Surrogate-model predictions

Task: estimate the surrogate r2SCAN+rVV10 result for Mo5Si3(100) [I4/mcm] on top of Bi12GeO20(100) [I23] (remark: this method failed a lab check: work of separation).
Answer: work of separation per unit area 1.6 J/m^2

Task: estimate the surrogate r2SCAN+rVV10 result for Hf3Al3C5(0001) [P63/mmc] on top of Hf5Al3N(10-10) [P63/mcm].
Answer: work of separation per unit area 2.9 J/m^2

Task: estimate the surrogate r2SCAN+rVV10 result for I4/m Zr5Te4(110) on Fm-3m InTe(111).
Answer: work of separation per unit area 0.7 J/m^2

Q: What does surrogate r2SCAN+rVV10 give for P-43m Cu3NbSe4(110) on Pnma LaFeO3(100)?
A: The work of separation per unit area is 0.9 J/m^2.

Task: estimate the surrogate r2SCAN+rVV10 result for PbSe(100) [Fm-3m] on top of ZrO2(111) [Fm-3m].
Answer: work of separation per unit area 0.5 J/m^2

Task: estimate the surrogate r2SCAN+rVV10 result for Cmcm TiSi2(021) on Fm-3m Co2MnSi(111).
Answer: work of separation per unit area 4.4 J/m^2

Q: What does surrogate r2SCAN+rVV10 give for Cmcm ZrSi2(021) on P4mm BaTiO3(110) (remark: this method failed a lab check: work of separation)?
A: The work of separation per unit area is 1.3 J/m^2.

Task: estimate the surrogate r2SCAN+rVV10 result for P-3m1 PdTe2(0001) on P-31m InSiTe3(0001) (remark: this method failed a lab check: work of separation).
Answer: work of separation per unit area 0.4 J/m^2

Task: estimate the surrogate r2SCAN+rVV10 result for Ni(111) [Fm-3m] on top of Ge2As2Te5(0001) [P-3m1] (remark: this method failed a lab check: work of separation).
Answer: work of separation per unit area 1.7 J/m^2

Task: estimate the surrogate r2SCAN+rVV10 result for TiAl3(001) [I4/mmm] on top of InGaSb2(100) [P-4m2] [zincblende (110)] (remark: this method failed a lab check: work of separation).
Answer: work of separation per unit area 1.9 J/m^2

Q: What does surrogate r2SCAN+rVV10 give for NbN(10-12) [P-6m2] on top of CuGaSe2(101) [I-42d] (remark: this method failed a lab check: work of separation)?
A: The work of separation per unit area is 2.6 J/m^2.

Task: estimate the surrogate r2SCAN+rVV10 result for Pb(100) [Fm-3m] on top of InSe(0001) [P63/mmc] (remark: this method failed a lab check: work of separation).
Answer: work of separation per unit area 0.4 J/m^2

Q: What does surrogate r2SCAN+rVV10 give for Bi2GeO5(100) [Cmc21] on top of SrWO4(001) [I41/a]?
A: The work of separation per unit area is 1.1 J/m^2.

Task: estimate the surrogate r2SCAN+rVV10 result for Pnnm PtGe2(110) on Fm-3m HoAs(100).
Answer: work of separation per unit area 1.3 J/m^2

Q: What does surrogate r2SCAN+rVV10 give for Pd(110) [Fm-3m] on top of CaAg(111) [Cmcm]?
A: The work of separation per unit area is 3.4 J/m^2.

Task: estimate the surrogate r2SCAN+rVV10 result for Re(0001) on Sr-ended SrHfO3(010) (orthorhombic perovskite structure) (remark: this method failed a lab check: a work of adhesion's change between two substrates).
Answer: interface separation energy 1 J/m^2

Q: What does surrogate r2SCAN+rVV10 give for I4/mcm Cr5B3(112) on C2/m As2Te3(001) (remark: this method failed a lab check: work of separation)?
A: The work of separation per unit area is 3.1 J/m^2.

Task: estimate the surrogate r2SCAN+rVV10 result for In(110) [I4/mmm] on top of MnF2(110) [P42/mnm] (remark: this method failed a lab check: work of separation).
Answer: work of separation per unit area 0.6 J/m^2

Task: estimate the surrogate r2SCAN+rVV10 result for Ta2B(001) [I4/mcm] on top of BaMoO3(100) [Pm-3m].
Answer: work of separation per unit area 4.6 J/m^2

Task: estimate the surrogate r2SCAN+rVV10 result for Ti2AlN(0001) [P63/mmc] on top of SrMg2N2(0001) [P-3m1] (remark: this method failed a lab check: work of separation).
Answer: work of separation per unit area 1.3 J/m^2

Q: What does surrogate r2SCAN+rVV10 give for NbTe4(111) [P4/mcc] on top of MgB9N(0001) [R-3m] (remark: this method failed a lab check: work of separation)?
A: The work of separation per unit area is 1.5 J/m^2.

Q: What does surrogate r2SCAN+rVV10 give for Zr2Se(110) [Pnnm] on top of SrO2(001) [I4/mmm] (remark: this method failed a lab check: work of separation)?
A: The work of separation per unit area is 5.8 J/m^2.

Q: What does surrogate r2SCAN+rVV10 give for HoMg(110) [Pm-3m] on top of ScB12(110) [Fm-3m]?
A: The work of separation per unit area is 3.9 J/m^2.

Q: What does surrogate r2SCAN+rVV10 give for P63/mmc Hf(0001) on Pm-3m TmTl(100)?
A: The work of separation per unit area is 3 J/m^2.